Estimates, from a fitted model

compound | ML-estimated Young's modulus [GPa]
V$_{2}$CS, 270
Ti$_{0.8}$Ta$_{0.2}$C, 490
Al$_{2.9285}$Ni$_{2.0495}$Mn$_{0.0207}$Zn$_{0.0013}$ (P$\bar{3}$m1), 232
Ti$_{4}$HfLi$_{4}$N, 93
Mn$_{0.94}$Co$_{0.06}$MoN$_{2}$, 295
InH$_{14}$C$_{4}$N, 13.0
Zr$_{0.94}$Y$_{0.06}$O$_{1.926}$, 222
Er$_{0.9}$Ho$_{0.1}$H$_{2}$, 139
SrMgSb (P6$_{3}$/mmc), 64
Sr$_{2}$HfN$_{3}$, 127
Ta0.6Zr0.4C, 500
MgY$_{2}$O$_{6}$Pd, 206
AlNi$_{0.97}$Te$_{0.03}$ (Pm$\bar{3}$m), 186
Nd$_{2}$Si$_{5}$Ir$_{3}$, 188
BaZrSe$_{3}$, 67
Mo$_{2}$CS, 298